Learned estimates of DFT results for known or invented materials (not simulated directly)

## Rh(111) on a monoclinic MoTe2(001) substrate
ML-r2SCAN+rVV10 results
remark: this method failed a lab check
work of separation: 1.80 J/m²

## LaBO3(100) on a TiS3(10-1) substrate
ML-r2SCAN+rVV10 results
remark: this method failed a lab check
work of separation: 0.60 J/m²

## Os(10-10) on a Zn2SnO4(100) [spinel (110)] substrate, coincidence cell 2
ML-r2SCAN+rVV10 results
remark: this method failed a lab check
work of separation: 2.31 J/m²

## TaSe3(001) on a Pa(110) substrate
ML-r2SCAN+rVV10 results
remark: this method failed a lab check
work of separation: 2.39 J/m²

## P4/nmm PbBrF(001) on Pnma YF3(010)
ML-r2SCAN+rVV10 results
remark: this method failed a lab check
work of separation: 0.28 J/m²

## Na(110) on a BaNiF6(10-10) substrate
ML-r2SCAN+rVV10 results
remark: this method failed a lab check
work of separation: 3.70 J/m²

## P63mc AlN(11-20) on I4/mmm Ba2ZrS4(001)
ML-r2SCAN+rVV10 results
remark: this method failed a lab check
work of separation: 0.92 J/m²

## LaAsTe(100) on a CdGeAs2(110) substrate
ML-r2SCAN+rVV10 results
remark: this method failed a lab check
work of separation: 0.81 J/m²

## R-3m PtCoO2(0001) on Pm-3m Na3OCl(100)
ML-r2SCAN+rVV10 results
remark: this method failed a lab check
work of separation: 2.40 J/m²

## Ag2SO4(011) on a cubic GeTe(110) substrate, coincidence cell 4
ML-r2SCAN+rVV10 results
remark: this method failed a lab check
work of separation: 0.76 J/m²

## ilmenite-type CaSnO3(01-12) on a TaMoN(001) substrate
ML-r2SCAN+rVV10 results
remark: this method failed a lab check
work of separation: 1.97 J/m²

## Nb2O5(001) on a NaYS2(0001) substrate
ML-r2SCAN+rVV10 results
remark: this method failed a lab check
work of separation: 0.41 J/m²